Predictions of a model fitted to DFT for materials that may not exist (not simulated directly)

Within ML-r2SCAN with HSE06's shift, a-(Y$_2$O$_3$)$_{0.58}$(La$_2$O$_3$)$_{0.42}$ (remark: a learned potential made the glass; this method failed a lab check) is found to have an estimated Tauc gap of 5.08 eV.

Within ML-r2SCAN with HSE06's shift, a-TaON (remark: a learned potential made the glass; this method failed a lab check) is found to have an estimated Tauc gap of 3.33 eV.

Within ML-r2SCAN with HSE06's shift, amorphous Ta63La24Co13 oxide (remark: a learned potential made the glass; this method failed a lab check) is found to have an estimated Tauc gap of 4.64 eV.

amorphous Ti53Cu47 oxide was studied in ML-r2SCAN with HSE06's shift (remark: a learned potential made the glass; this method failed a lab check), where its estimated Tauc gap equals 3.71 eV.

amorphous Ge34Se56Te10 was studied in ML-r2SCAN with HSE06's shift (remark: a learned potential made the glass; this method failed a lab check), where its estimated Tauc gap equals 1.24 eV.

amorphous La63Ti22Al15 oxide was studied in ML-r2SCAN with HSE06's shift (remark: a learned potential made the glass; this method failed a lab check), where its estimated Tauc gap equals 4.75 eV.

Within ML-r2SCAN with HSE06's shift, a-Ba$_{0.68}$Al$_{0.32}$O$_{0.464}$N$_{0.464}$ (remark: a learned potential made the glass; this method failed a lab check) is found to have an estimated Tauc gap of 2.55 eV.

Within ML-r2SCAN with HSE06's shift, amorphous Si64Y36 oxynitride with 27% N (remark: a learned potential made the glass; this method failed a lab check) is found to have an estimated Tauc gap of 4.97 eV.

amorphous B84W16 oxide was studied in ML-r2SCAN with HSE06's shift (remark: a learned potential made the glass; this method failed a lab check), where its estimated Tauc gap equals 4.79 eV.

a-(SiO$_2$)$_{0.74}$(CaO)$_{0.26}$ was studied in ML-r2SCAN with HSE06's shift (remark: a learned potential made the glass; this method failed a lab check), where its estimated Tauc gap equals 6.71 eV.

Within ML-r2SCAN with HSE06's shift, a-(HfO$_2$)$_{0.86}$(TeO$_2$)$_{0.14}$ (remark: a learned potential made the glass; this method failed a lab check) is found to have an estimated Tauc gap of 4.42 eV.

Within ML-r2SCAN with HSE06's shift, a-(Na$_2$O)$_{0.544}$(Li$_2$O)$_{0.211}$(SiO$_2$)$_{0.246}$ (remark: a learned potential made the glass; this method failed a lab check) is found to have an estimated Tauc gap of 4.04 eV.